These calculated values have been blurred a little, so none is exact.

For a system consisting of the (Zn_{Si}–Ni_{i}) defect complex in Si (remark: at or just beyond a band edge in HSE06), the approximate HSE06 trap level Et − Ev (1-/2-) is 1.01 eV.
The approximate HSE06 data give the trap level Et − Ev (1+/0) for F on S's site next to Re on Mo's site in 2H-MoS2 (P63/mmc) as about 0.30 eV.
Next is N on O's site next to interstitial Na in α-quartz SiO2 (P3221) (remark: the host may rearrange around N_O–Na_i(-2); some electrons of N_O–Na_i(-2) may be the host's own), where approximate PBE0 puts the trap level Et − Ev (0/2-) at about 7.7 eV.
Turning to the (Al_{Si}–Zr_{Si}) defect complex in alpha-quartz SiO2 (remark: the host may rearrange around Al_Si–Zr_Si(+1)), the approximate PBE0 trap level Et − Ev (1+/0) amounts to 0.3 eV.
What does approximate r2SCAN give for the trap level Et − Ev (1+/0) of the B_{Ga} defect in gallium nitride (GaN)? -0.90 eV.
For a system consisting of the (C_{i}–O_{i}) defect complex in 4H-SiC, the approximate HSE06 trap level Et − Ev (2+/1+) is about 1.4 eV.
Modelling the (Al_{Zn}–Al_{Zn}) defect complex in zinc selenide (ZnSe) (remark: at or just beyond a band edge in HSE06) with approximate HSE06, one finds that the trap level Et − Ev (2+/0) is 2.10 eV.
Note that the approximate HSE06 trap level Et − Ev (2+/1+) for the (F_{O}–Mg_{Hf}) defect complex in ferroelectric orthorhombic HfO2 (remark: the host may rearrange around F_O–Mg_Hf(+2); a lower state of F_O–Mg_Hf(+2) may be missing; the host may rearrange around F_O–Mg_Hf(+1)) is 0.65 eV.
Modelling the N_{O} defect in β-Ga2O3 (C2/m, monoclinic) with approximate PBE0, one finds that the acceptor ionization energy (0/1-) is about 2.50 eV.
When Si on Al's site next to a vacancy of N in wurtzite AlN (P63mc) is treated with approximate HSE06, the trap level Et − Ev (1+/0) is about 4.0 eV.
